trigonal K3O6RbSe2 (space group P-3, #147) by ML-DFT-r2SCAN → m_h* 6.1 m_0